Estimated by a model fitted to DFT

Crystal  Symmetry  System  Method  Remark  Result
bixbyite In2O3  -  W in interstitial configuration in the +6 charge state  ML-HSE06  -  hopping barrier for long-range diffusion 1.74 eV
wurtzite AlN  -  +2 state of interstitial Ag  ML-r2SCAN  -  rate-limiting migration barrier 1.11 eV
zircon, ZrSiO4  -  complex of a Li atom occupying a Si site and S substituting for O  ML-estimated HSE06  -  pair binding energy (Li_Si(-3) + S_O(0) → Li_Si–S_O(-3)) 0.65 eV
SiGe  -  Bi interstitial in charge state 0, ordered zinc-blende  estimated r2SCAN  -  diffusion barrier 1.47 eV
3C-SiC  -  Au atom occupying a Si site next to Sb in place of one Si atom  surrogate HSE06  shallow levels aren't counted  0/-1 thermodynamic level (from VBM) 1.23 eV
rutile GeO2  -  Hf on Ge's site next to interstitial Cu  estimated HSE06  shallow levels aren't counted  E(+1/0) − E_VBM 3.67 eV
polar orthorhombic HfO2  -  La on Hf's site next to interstitial Li  estimated HSE06  shallow levels aren't counted  +1/0 level below the conduction band minimum 5.47 eV
ZnS  -  Ni interstitial [+2], zinc-blende  ML-r2SCAN  -  migration barrier 0.7 eV
wurtzite GaN  P63mc  Mn_Ga-S_N complex  ML-HSE06  -  binding energy for E_F pinned at the valence band's top -0.56 eV
MgO  Fm-3m  Mg interstitial beside interstitial Cr  surrogate HSE06  -  fixed-charge binding energy (q = +5) -1.92 eV
monoclinic ZrO2  -  Ti at a site normally held by Zr paired with substitutional Li on the Zr site at nearest-neighbour distance  estimated HSE06  -  binding energy (attraction positive) for Li_Zr(+1) + Ti_Zr(0) → Li_Zr–Ti_Zr(+1) 0.31 eV
β-Si3N4  -  first-neighbour pair formed by a single Mn interstitial and interstitial H  ML-predicted HSE06  -  binding energy evaluated at mid-gap 1.13 eV
Si2N2O  -  interstitial W with charge 0, orthorhombic  ML-estimated r2SCAN  -  long-range migration barrier 0.93 eV
2H-WSe2  -  substitutional Al on the W sublattice paired with a Zn_W substitution  ML-HSE06  -  binding energy (positive if they attract) (Fermi level at mid-gap) 0.06 eV
anatase (TiO2)  -  vacant Ti site with an extra Co atom between lattice sites as its nearest neighbour  ML-predicted HSE06  shallow levels aren't counted  ε(-1/-2) referenced to the valence band edge 2.21 eV
zinc-blende GaAs  -  1NN complex of the Y_Ga substitutional defect with an empty Ga lattice site  surrogate HSE06  -  fixed-charge binding energy for Y_Ga(0) + v_Ga(-2) → Y_Ga–v_Ga(-2) 0.34 eV